Surrogate-model predictions for possibly hypothetical materials (not calculations)

When the (010) surface plane of Al9O10 (aluminum oxide) (P-1) is calculated with ML-r2SCAN+U+rVV10, the ionization energy is 4.54 eV. We ran ML-r2SCAN+rVV10 on the (100) surface plane of BaAg2SnS4 (barium silver tin sulfide) (I222) and found that its ionization energy is 5.47 eV. We ran ML-r2SCAN on the (100) surface plane of Na8Ti8S31 (sodium titanium sulfide) (P1) and found that its ionization energy is 4.99 eV. We ran ML-r2SCAN on the (100) surface of K2NaScF6 (Fm-3m) and found that its ionization energy is 7.34 eV. We ran ML-r2SCAN on LaPoF(10-10) (P63/mmc) and found that its ionization energy is 4.39 eV. When the (101) surface plane of Al4Hf3O12 (aluminum hafnium oxide) (P4/nbm) is calculated with ML-r2SCAN, the ionization energy is 6.98 eV. We ran ML-r2SCAN+rVV10 on the (20-25) surface plane of SrCeAs2 (strontium cerium arsenide) (R-3m) and found that its ionization energy is 3.89 eV. We ran ML-r2SCAN on schafarzikite-type MnSb2O4(110) and found that its ionization energy is 4.78 eV. We ran ML-r2SCAN+rVV10 on CdCr2SeS3(100) (Imm2) and found that its ionization energy is 5.59 eV. We ran ML-r2SCAN on the (010) surface plane of CsScS2 (cesium scandium sulfide) (C2/c) and found that its ionization energy is 5.05 eV. When Mg7CdAg16Sn8Se32(10-3) (P21/c) is calculated with ML-r2SCAN, the ionization energy is 5.63 eV. We ran ML-r2SCAN on LiPb3SnSe4Br3(11-20) (P3m1) and found that its ionization energy is 5.69 eV. We ran ML-r2SCAN on the (21-30) surface of RbNbTe2 (P63/mmc) and found that its ionization energy is 3.19 eV. We ran ML-r2SCAN+U on the (010) surface plane of NaLaVO4 (sodium lanthanum vanadium oxide) (Pmc21) and found that its ionization energy is 3.25 eV. We ran ML-r2SCAN+rVV10 on the (10-10) surface of CaMgOTe (P63mc) and found that its ionization energy is 5.04 eV. We ran ML-r2SCAN on Ba2Mg(O2)3(11-1) (C2/c) and found that its ionization energy is 4.04 eV.